Output of a DFT surrogate for possibly hypothetical materials.

* Ta(110)/SnO2(101) (rutile type): ML-r2SCAN+rVV10 with HSE06 band edges Schottky barrier height for electrons -0.31 eV